Rough figures, taken from calculations and perturbed at random.

Evaluating the migration barrier (within the (0 0 1) plane) for Au hopping between interstitial positions in hexagonal La₂O₃ (q=-1) (remark: In r2SCAN a form with the displaced host atom further from the guest, or the host further rearranged, lies up to 0.2 eV below the lowest compact form) with approximate r²SCAN gives about 0.81 eV.
For the migration barrier (in all three dimensions) for Ag hopping between interstitial positions in zinc-blende ZnTe (q=+1), the approximate HSE value is 0.08 eV.
The approximate r²SCAN data give the migration barrier (in all three dimensions) for V(W)-mediated Si(W) diffusion in bcc W as 1.88 eV.
Based on approximate HSE, the migration barrier (within the (0 0 1) plane) for Ca hopping between interstitial positions in bulk 2H-MoS₂ (q=+2) (remark: r2SCAN's barrier changed by -0.28 eV from the smaller supercell to the larger, so it may not be converged in the cell's size) is estimated at 1.66 eV.
For reference, the approximate r²SCAN migration barrier (in all three dimensions) for Zr migration by the vacancy mechanism in Ni (Fm-3m, fcc, on Ni's site, paired with a vacancy of Ni) is 1.33 eV.
When La hopping between interstitial positions in rutile SnO₂ (q=+3) (remark: The lowest form's or the saddle's largest moves, in the smaller cell and then in HSE06, add up to over 0.8 Å, so HSE06's value is less sure) is treated with approximate r²SCAN, the migration barrier (in all three dimensions) is about 2.07 eV.
With exchange and correlation described by approximate r²SCAN, the migration barrier (in all three dimensions) for Be migration by the interstitial mechanism in C (Fd-3m, diamond-cubic, charge +2) is about 1.1 eV.
Our approximate HSE estimate of the migration barrier (in all three dimensions) for N migration by the vacancy mechanism in GeO2 (P3121, α-quartz, on O's site, paired with a vacancy of O, charge -1) (remark: At the highest saddle the closed shell isn't the lowest electronic state) is about 3.26 eV.
In the case of Ta hopping between interstitial positions in zircon-type ZrSiO₄ (q=+5), the migration barrier (along [0 0 1]) from approximate HSE is 1.9 eV.
Going by approximate HSE, the migration barrier (along [0 0 1]) for Ga migration by the interstitial mechanism in Si2N2O (Cmc21, orthorhombic, charge +1) should be about 1.0 eV.
The migration barrier (within the (0 0 1) plane) for N migration by the vacancy mechanism in SiC (P63mc, 4H, on Si's site, paired with a vacancy of Si, charge -2, unpaired electrons: 1), according to approximate r²SCAN, is 6.20 eV.
